{"compound": "FeGe2O8Ta", "space_group": "I-4m2", "method": "ML-r2SCAN", "magnitude of the hydrostatic piezoelectric coefficient d_h [pC/N]": 0.08}
{"compound": "intermetallic SrMg2InGa", "space_group": "I4mm", "method": "ML-r2SCAN", "ρ_0 × λ [×10⁻¹⁶ Ω m²]": 15.1}
{"compound": "BiNaO4", "space_group": "I41md", "method": "ML-r2SCAN", "total magnetic moment per atom [μ_B/atom]": 0.000}
{"compound": "intermetallic YNi2Sn", "space_group": "Pnma", "method": "ML-r2SCAN", "speed of sound (longitudinal) [km s⁻¹]": 4.67}